non-crystalline Ge40Si23Se37 by ML-r2SCAN+rVV10 (remark: a learned potential made the glass) => formation energy -0.06 eV/atom
MgTiN2 (P2/c), (001) face by ML-r2SCAN => surface energy 1.30 J/m²
Sn (I41/amd), dilute Hf solute by ML-r2SCAN => heat of solution from its element 0.70 eV
Ir4Si (P-31m) by ML-PBEsol + spin-orbit coupling => phonon-limited resistivity at 300 K 30.2 μΩ cm
junction between In0.625Al0.0625Ga0.3125Sb and In0.5Al0.5As0.75Sb0.25, (001) orientation, at the in-plane lattice constant of In0.0625Ga0.9375Sb by ML-HSE06 + spin-orbit coupling (remark: this method failed a lab check) => hole barrier from the first layer into the second 0.67 eV
junction between In0.1875Al0.375Ga0.4375Sb and GaSb0.75As0.25, (001) orientation, at the in-plane lattice constant of InP by ML-HSE06 + spin-orbit coupling (remark: this method failed a lab check) => electron barrier from the first layer into the second -0.24 eV
a-HfSiO4 with a crystalline Pd overlayer by ML-r2SCAN (remark: a learned potential made the glass) => unrelaxed work of separation 0.64 J/m²
LiHf2N3 (Ccc2), hafnium vacancy diffusion, ion charge: 3, path: the easiest by ML-r2SCAN on a learned potential's paths => migration barrier 2.63 eV
Ca2Al7 (R-3m) by ML-r2SCAN => plasma frequency 4.52 eV
PdBi2/1L BiOBr junction by ML-r2SCAN+rVV10 with HSE06 band edges (remark: this method failed a lab check) => electron barrier -0.44 eV
elemental phosphorus (P) (Cmce), Mo at infinite dilution by ML-r2SCAN+rVV10 => heat of solution from its element 0.86 eV
pyrochlore silver metaantimonate by ML-HSE06 => electronic permittivity 3.88
CoAlSiO5 (Cmc21), (110) face by ML-r2SCAN => ionization energy 6.86 eV
Nb (111) [Im-3m] on top of RuO2 (100) [P42/mnm] by ML-r2SCAN+rVV10 (remark: this method failed a lab check) => work of separation 5.38 J/m²
stannic sulfide (SnS2) (R-3m), erbium substitutional on tin by ML-r2SCAN+rVV10 with HSE06 band edges (remark: further charges may be stable; 4f levels left out) => transition level above valence band (0/-1) 0.57 eV
molybdenum (Mo), Rh at infinite dilution by ML-r2SCAN => heat of solution from its element 0.60 eV